Surrogate-model predictions

Task: estimate the ML-HSE06 result for interstitial Te atoms [+2] in germanium.
Answer: migration barrier 1.54 eV

Q: What does ML-r2SCAN give for diffusing Al interstitials with charge +1 in monoclinic HfO2?
A: The migration barrier is 2.54 eV.

Q: What does ML-r2SCAN give for vacancy-assisted F on As sites (with V_As), q = +1 in GaAs in F-43m (zinc-blende)?
A: The energy barrier for diffusion (excluding formation) is 2.44 eV.

Q: What does ML-HSE06 give for mobile interstitial Ta in the +3 charge state in BAs (zinc-blende)?
A: The migration energy is 2.39 eV.

Task: estimate the ML-r2SCAN result for W on C moving with a neighbouring V_C with charge +3 in 4H-SiC.
Answer: migration barrier 5.08 eV

Q: What does ML-estimated HSE06 give for interstitial H in charge state -1 in SiO2 in P3221 (α-quartz)?
A: The activation energy for migration is 0.73 eV.

Task: estimate the ML-estimated r2SCAN result for B-site Sr with an adjacent B vacancy in charge state -4 in BN (zinc-blende).
Answer: long-range migration barrier 3.66 eV

Task: estimate the estimated r2SCAN result for W migration by the vacancy mechanism in GeO2 in P42/mnm (rutile, on Ge's site, paired with a vacancy of Ge, charge -2).
Answer: activation energy for migration 3.47 eV

Q: What does ML-r2SCAN give for the -2 state of Ti_Zn bound to a nearest-neighbour Zn vacancy in ZnO in P63mc (wurtzite)?
A: The activation energy for migration is 1.3 eV.

Q: What does surrogate HSE06 give for Te hopping via vacancies in LiTaO3 in R3c (rhombohedral, on O's site, paired with a vacancy of O, charge +2)?
A: The hopping barrier for long-range diffusion is 2.74 eV.

Task: estimate the surrogate HSE06 result for diffusing Br interstitials in charge state +1 in LaAlO3 (rhombohedral).
Answer: hopping barrier for long-range diffusion 1.39 eV

Task: estimate the ML-predicted r2SCAN result for Ta interstitial, q = +5 in anatase TiO2.
Answer: migration barrier 2.09 eV

Q: What does ML-r2SCAN give for Cr_N bound to a nearest-neighbour N vacancy in TiN (rock-salt)?
A: The migration barrier is 3.76 eV.

Task: estimate the ML-HSE06 result for the 0 state of diffusing Te interstitials in WS2 (bulk 2H).
Answer: kinetic barrier to long-range diffusion 1.15 eV

Q: What does surrogate r2SCAN give for Mn hopping via vacancies in MgO in Fm-3m (rock-salt, on Mg's site, paired with a vacancy of Mg, charge 0)?
A: The migration barrier is 2.72 eV.

Task: estimate the surrogate r2SCAN result for Nb(Cd) diffusing via V(Cd) [+1] in CdTe in F-43m (zinc-blende).
Answer: energy barrier for diffusion (excluding formation) 1.48 eV